Machine-learning estimates, not calculations

Within ML-predicted r2SCAN+rVV10, Mo3B2 (100) [P4/mbm] deposited on ZrTe (11-20) [P-6m2] is found to have an ideal work of separation (W_sep) of 3.13 J m⁻².
the Pt (111)–Sr-ended cubic perovskite-structured SrMoO3 (001) interface was studied in ML-predicted r2SCAN+rVV10 (remark: this method has passed no lab check, and failed one on pairs that react), where its separation work equals 1.99 J m⁻².
ThN (100) [Fm-3m] deposited on Sr2Ge (001) [Pnma] was studied in ML-predicted r2SCAN+rVV10 (remark: this method failed a lab check: work of separation), where its ideal work of separation (W_sep) equals 0.85 J m⁻².
ZnCN2 (100) [I-42d] deposited on Sr2Sn (001) [Pnma] was studied in ML-predicted r2SCAN+rVV10, where its ideal work of separation (W_sep) equals 1.59 J m⁻².